# Predictions of a model fitted to DFT for real and hypothetical materials

compound, space group, method, remark, maximum local magnetic moment [μB]
TbSc3Ga5Ir, "Amm2, No. 38", ML-r²SCAN, 4f moments left out, 0.123
Sr3RuO5, P4/mbm, ML-r²SCAN, -, 1.08
NiPd5Tl2La, P4/mmm, ML-PBEsol, -, 0.56
Er2Lu3Mo2W3O20, "P2_1, No. 4", ML-r²SCAN, 4f moments left out, 1.22